ML estimates for possibly hypothetical materials (not simulated directly)

Compound & Space group & Case & Functional & Remark & Result \\
\hline
BaLa$_{2}$Sc$_{2}$O$_{7}$ & P4$_{2}$/mnm & substitutional Y on the Ba site, in the growth regime where the defect forms most readily & ML-r²SCAN with HSE06 band edges & further charges may be stable & formation energy for E$_{F}$ in the middle of the band gap -0.12 eV \\
ordered HfGe$_{0.5}$Si$_{0.5}$O$_{4}$ & I-4 & Na interstitial & an ML model of the study of a defect (r²SCAN, against HSE06's band edges) & further charges may be stable & formation energy of the defect with the Fermi level at mid-gap, under growth conditions that favour it 4.39 eV \\
Tl2CaO2 & R-3m & Gd on Tl's site, in the growth that favours it most & ML-r²SCAN with HSE06 band edges & further charges may be stable & formation energy for E$_{F}$ in the middle of the band gap 1.82 eV \\
BaLa$_{2}$ZnO$_{5}$ & I4/mcm & substitutional N on the O site, in the growth regime where the defect forms most readily & ML-r²SCAN with HSE06 band edges & further charges may be stable & formation energy for E$_{F}$ in the middle of the band gap 1.99 eV \\
Ag$_{2}$CdSnSeS$_{3}$ & Cm & substitutional In on the Sn site, in the growth regime where the defect forms most readily & ML-r²SCAN+rVV10 with HSE06 band edges & further charges may be stable & formation energy for E$_{F}$ in the middle of the band gap 0.57 eV \\
BaTiO$_{3}$ & R3m & H interstitial & an ML model of the study of a defect (r²SCAN, against HSE06's band edges, with one trapped carrier's self-interaction removed) & further charges may be stable & formation energy of the defect with the Fermi level at mid-gap, under growth conditions that favour it 0.60 eV \\
La$_{2}$ZrO$_{5}$ & Pnma & substitutional Cl on the O site, in the growth regime where the defect forms most readily & ML-r²SCAN with HSE06 band edges & further charges may be stable & formation energy for E$_{F}$ in the middle of the band gap 0.02 eV \\
Ag1 Al1 As2 Li2 & I-42d, No. 122 & H$_{i}$ center & an ML model of the study of a defect (r²SCAN+rVV10, against HSE06's band edges) & further charges may be stable & formation energy of the defect with the Fermi level at mid-gap, under growth conditions that favour it 1.84 eV \\